Surrogate-model predictions

{"compound": "rhombohedral LiPb(11-20)/orthorhombic ScAlO3(110) interface", "method": "surrogate r2SCAN+rVV10", "remark": "this method failed a lab check: work of separation", "work of separation [J/m²]": 1.1}
{"compound": "cubic TiRu(110)/cubic TaIr3(100) interface", "method": "surrogate r2SCAN+rVV10", "work of separation [J/m²]": 5.4}
{"compound": "P63/mmc Ti3Al(10-10) on R-3m GaGeTe(0001)", "method": "surrogate r2SCAN+rVV10", "remark": "this method failed a lab check: work of separation", "work of separation [J/m²]": 1.7}
{"compound": "R3c Ag3AsS3(11-20) on Fd-3m Ge(100)", "method": "surrogate r2SCAN+rVV10", "work of separation [J/m²]": 1.1}
{"compound": "Fe(110) on CaWO4(112) (scheelite structure)", "method": "surrogate r2SCAN+rVV10", "remark": "this method failed a lab check: a work of adhesion's change between two substrates", "work of separation [J/m²]": 1.1}
{"compound": "hexagonal CaAgAs(10-10)/cubic Li2Se(111) interface", "method": "surrogate r2SCAN+rVV10", "work of separation [J/m²]": 0.9}
{"compound": "orthorhombic Ti6Ge5(011)/fcc Pd(100) interface", "method": "surrogate r2SCAN+rVV10", "work of separation [J/m²]": 4.5}
{"compound": "orthorhombic MgTe2O5(001)/monoclinic SrSiO3(11-1) interface", "method": "surrogate r2SCAN+rVV10", "work of separation [J/m²]": 0.5}
{"compound": "cubic LaB6(111)/chalcopyrite MgGeP2(100) interface", "method": "surrogate r2SCAN+rVV10", "remark": "this method failed a lab check: work of separation", "work of separation [J/m²]": 1.2}
{"compound": "tetragonal Ta2Se(001)/tetragonal SnO2(100) interface", "method": "surrogate r2SCAN+rVV10", "remark": "this method failed a lab check: work of separation", "work of separation [J/m²]": 0.5}
{"compound": "cubic TiIr3(110)/ZrSi2-type HfGe2(010) interface", "method": "surrogate r2SCAN+rVV10", "work of separation [J/m²]": 5.2}
{"compound": "tetragonal WB(001)/hexagonal Ru(10-10) interface", "method": "surrogate r2SCAN+rVV10", "work of separation [J/m²]": 5.2}
{"compound": "tetragonal K2PdCl4(111)/tetragonal RbAlF4(100) interface", "method": "surrogate r2SCAN+rVV10", "work of separation [J/m²]": 0.4}
{"compound": "cubic MgPd(100)/orthorhombic Nb3B4(001) interface", "method": "surrogate r2SCAN+rVV10", "work of separation [J/m²]": 4.7}
{"compound": "cubic TiCoSb(110)/orthorhombic Sr2SnS4(100) interface", "method": "surrogate r2SCAN+rVV10", "work of separation [J/m²]": 1.1}
{"compound": "TiN(001)/NaF(110)", "method": "surrogate r2SCAN+rVV10", "remark": "this method failed a lab check: a work of adhesion's change between two substrates", "work of separation [J/m²]": 0.7}